Learned estimates of DFT results for possibly hypothetical materials (not first-principles results)

Within ML-r2SCAN+rVV10, Sn(100)/La2SiO5(100) (remark: this method failed a lab check) is found to have a work of separation of 0.70 J/m².
Within ML-RPBE, a Fe3 Nb8 Sc1 Ta3 Ti2(101) slab (space group Pmma) is found to have an adsorption energy of OH by RPBE of -1.88 eV.
Within ML-HSE06, LiZrBr3·H2O (space group Cc) is found to have an energy of formation of -1.59 eV/atom.
As2 Ca1 Zn1 (space group Pnma) was studied in ML-HSE06, where its predicted band gap equals 0.00 eV.
Within ML-r2SCAN, F5 Pd1 Rb2 (space group P4/mmm) (remark: without LO-TO splitting) is found to have a top optical phonon of 553 cm-1.
a-Zr0.31Si0.3Hf0.22Sr0.17Ox was studied in ML-r2SCAN+rVV10 (remark: a learned potential made the glass), where its density equals 5.16 g/cm³.
The Ni_Cd defect in ordered Cd0.5Zn0.5Te (space group I-42d) was studied in ML-HSE06 (remark: further charges may be stable), where its transition level above valence band (+1/0) equals 0.01 eV.
amorphous Ti47Sr39Ge14 oxide was studied in ML-r2SCAN (remark: a learned potential made the glass), where its static dielectric constant equals 15.5.
Within ML-r2SCAN, Ga6 Hf1 Pt1 (space group R-3m) is found to have a predicted band gap of 0.00 eV.
C7 Ge8 Sn3 (space group Pmma) was studied in ML-r2SCAN+rVV10, where its energy of formation equals 0.12 eV/atom.
Zn migration by the vacancy mechanism in ZnAl (space group R-3m) (path: the easiest) was studied in ML-r2SCAN on a learned potential's paths, where its migration barrier equals 0.47 eV.
a Ca0.5Ba0.5TiO3/LaSc0.75Ga0.25O3 heterostructure, (001) orientation, at the in-plane lattice constant of LSAT was studied in an ML model of a dielectric-dependent hybrid + spin-orbit coupling (remark: this method failed a lab check), where its hole barrier from the first layer into the second equals 0.11 eV.
Within ML-r2SCAN+U, double perovskite Ba2ZnWO6 (temp. 300 K) is found to have an isotopically pure lattice thermal conductivity of 4.5 W/(m K).
Interstitial O in KGaCr2O8 (space group C2/m) was studied in ML-HSE06 (remark: further charges may be stable), where its transition level above valence band (+1/0) equals 1.83 eV.
Within ML-r2SCAN, amorphous W0.64P0.22C0.14 alloy (remark: a learned potential made the glass) is found to have a density of 14.63 g/cm³.
amorphous Mg40Sc33Ti15Sb12 oxide was studied in ML-r2SCAN (remark: a learned potential made the glass), where its predicted gap with tail states equals 3.36 eV.
The (0001) surface of Hf4CN (space group P-3m1) was studied in ML-r2SCAN, where its work function equals 4.61 eV.
Within ML-r2SCAN+rVV10 with HSE06 band edges, Ti(0001)/Li-terminated LiAlO2(101) is found to have an electron barrier of 1.41 eV.
Within ML-r2SCAN with HSE06 band edges, ZrIr3 on an AlGaN2(000-1) substrate (remark: this method failed a lab check) is found to have an electron barrier of 2.24 eV.
F14 In8 Te8 W7 (space group P-1) was studied in ML-r2SCAN, where its predicted band gap equals 0.40 eV.
Lu2S3 (space group Amm2) was studied in ML-PBE0, where its electronic permittivity equals 5.62.
the amorphous SiO2/HfO2 interface modified by an oxide layer of 75 at.% Zr and 25 at.% V on a cation basis was studied in ML-r2SCAN (remark: a learned potential made the glass; this method failed a lab check; the HfO2 is largely crystalline), where its threshold shift equals -0.144 V.
Within ML-PBEsol, IrWO6 (space group R-3) is found to have a shear modulus of 89 GPa.
Within ML-r2SCAN, Er5 Ge6 Ni20 Si4 (space group Cccm) is found to have a shear modulus of 76 GPa.